Machine-learning estimates for known or invented materials.

Calculations on a RhTe4(111) slab (P4/mcc, #124) with ML-r²SCAN+rVV10 yield a work function φ of 4.68 eV.
With ML-r²SCAN+rVV10 with HSE06 band edges, we obtain for Ga(010) on BeAl2O4(101) (olivine structure) a φ_Bn of 4.23 eV.